# Values estimated by a neural network for known or invented materials (not simulated directly)

ML-HSE06 hybrid DFT run on Sr2Hf(OH)8 (space group P21/c) finished: real part of the refractive index = 1.66
ML-r2SCAN meta-GGA run on KGa11O17 (space group P6_3/mmc) finished: real part of the refractive index = 1.9